Values estimated by a neural network for known or invented materials

Within ML-r2SCAN+rVV10, monolayer InSe on V(110) is found to have an unrelaxed W_sep of 4.69 J/m^2.
Mo(111)/ML antimonene was studied in ML-r2SCAN+rVV10, where its unrelaxed W_sep equals 4.08 J/m^2.